perovskite LaVO$_{3}$ (space group Pnma) was studied in ML-HSE06, where its refractive index anisotropy (Δn) equals 0.051.